Estimated by a model fitted to DFT

ML-HSE06 predicts that Li on Y's site next to Mn on Y's site in cubic Y2O3 in Ia-3 has a pair binding energy ((Li_Y–Mn_Y) (q = +1) from Li_Y (q = 0) + Mn_Y (q = +1), positive means attraction) of 0.91 eV.
ML-HSE06 gives a defect pair of a Cu atom occupying a B lattice site and a N-on-B antisite in zinc-blende boron nitride (remark: shallow levels aren't counted) a charge-state transition level (+/0) referenced to the VBM of 1.53 eV.
estimated HSE06 predicts that the Cu-O pair (Cu_i–O_Sc) in cubic scandia in Ia-3 has a pair binding energy ((O_Sc–Cu_i) (q = +3) from O_Sc (q = +1) + Cu_i (q = +2), positive means attraction) of 0.54 eV.
surrogate HSE06 gives a vacancy of Al next to interstitial Cl in rhombohedral LaAlO3 in R-3c a pair binding energy ((v_Al–Cl_i) (q = 0) from v_Al (q = -1) + Cl_i (q = +1), positive means attraction) of 2.95 eV.
ML-predicted HSE06 predicts that interstitial Li next to interstitial O in alpha-quartz SiO2 in P3221 (remark: shallow levels aren't counted) has a charge-state transition level (0/−) under the CBM of 4.6 eV.
surrogate HSE06 predicts that the Be-Ba pair (BeSi–BaZr) in zircon (ZrSiO4) has a pair binding energy (neutral defects, positive means attraction) of 1.95 eV.
ML-HSE06 predicts that Al on Si's site next to N on C's site in 4H-SiC in P63mc has a pair binding energy (neutral defects, positive means attraction) of 3.94 eV.
surrogate HSE06 predicts that Sb on Sn's site next to Sc on Sn's site in rutile SnO2 in P42/mnm (remark: shallow levels aren't counted) has a charge-state transition level (2+/+) under the CBM of 2.84 eV.